Surrogate-model predictions

K(110) on RuB2(210) (ruthenium diboride structure) / ML-estimated r²SCAN+rVV10 (remark: this method has passed no lab check, and failed one on pairs that react) / ideal work of separation: 1.35 J/m²
Gd₂BiO₂(001) [I4/mmm] on Pb₂ZrTiO₆(100) [I4mm] [perovskite (110)] / ML-estimated r²SCAN+rVV10 (remark: this method failed a lab check: work of separation) / ideal work of separation: 2.16 J/m²